1. Zr₂RuPtBi₂ in I4̄2d: ML-r2SCAN meta-GGA θ_Debye 265 K